Please note that all values here are machine-learned estimates of the indicated method's results, not actual calculations or measurements. Some random noise has been added.

This section concerns a Br-on-Si substitution adjacent to a Ba-on-Ge substitution in zinc blende Si0.5Ge0.5 (an ordered alloy), whose association energy (neutral pair from neutral constituents, isolated defects minus complex) in ML-estimated HSE06 is about 3.35 eV.
The incremental binding energy (separate cluster and interstitial minus the combined complex, all neutral) for the vacancy-centred Bi4V cluster in diamond-cubic Ge (Fd-3m) after capturing an interstitial manganese atom, according to ML-estimated HSE06, is 0.7 eV.
ML-estimated HSE06 predicts the binding energy (positive if they attract) (between neutral defects) for Re on Ge's site next to Sc on Si's site in zinc-blende SiGe (F-43m, an ordered alloy) to be 1.8 eV.
Q: What is the ML-estimated HSE06 binding energy of the complex for neutral defects (energy cost of separating the pair) for interstitial Al next to interstitial Ni in zinc-blende SiGe (F-43m, an ordered alloy)? A: 0.88 eV.
Next is the Ag_Ge–F_i pair in diamond-cubic Ge, where ML-estimated HSE06 puts the complex binding energy (neutral pair from neutral constituents, positive means attraction) at about 1.05 eV.
For a system consisting of B on Si's site next to Br on Si's site in zinc-blende SiGe (F-43m, an ordered alloy), the ML-estimated HSE06 pair binding energy (positive = bound) for neutral defects is 1.3 eV.
The binding energy (positive if they attract) (between neutral defects) for the B-Pd pair (B(i)–Pd(i)) in zinc-blende Si0.5Ge0.5 (an ordered alloy), according to ML-estimated HSE06, is 1.35 eV.
The ML-estimated HSE06 result for the Eb (> 0 is attractive) for neutral pair from neutral constituents of a defect pair of a gallium-for-silicon substitution and an interstitial zirconium atom in zinc-blende GeSi (modeled as an ordered alloy) is 1.7 eV.
Going by ML-estimated HSE06, the binding energy (positive if they attract) (between neutral defects) for Fe substituting for Ge next to Zr substituting for Si in zinc-blende Si<sub>0.5</sub>Ge<sub>0.5</sub> (alloy with ordered site occupancy) should be 2.0 eV.
Property: pairing energy for neutral defects (isolated defects minus complex); system: Ru on Ge's site next to Y on Si's site in zinc-blende SiGe (F-43m, an ordered alloy); ML-estimated HSE06 value: 1.6 eV.
Next is a nearest-neighbor Au_Ge–Pt_Si pair in zinc-blende GeSi (F-43m, long-range-ordered alloy), where ML-estimated HSE06 puts the binding energy (positive if they attract) (between neutral defects) at 0.3 eV.
The ML-estimated HSE06 result for the binding energy (positive if they attract) (between neutral defects) of the scandium-sodium pair (Sc_{Ge}–Na_{i}) in zinc-blende SiGe (chemically ordered alloy) is about 1.6 eV.
Checked the ML-estimated HSE06 binding energy (positive if they attract) (between neutral defects) for Au on Si's site next to Ta on Si's site in diamond cubic Si (Fd-3m) and got 1.35 eV.
Entry for a Sr–Li defect pair (Sr_{Ge}–Li_{i}) in diamond-cubic germanium (Fd-3m): ML-estimated HSE06 binding energy Eb (positive if bound) for neutral pair from neutral constituents = 1.48 eV.
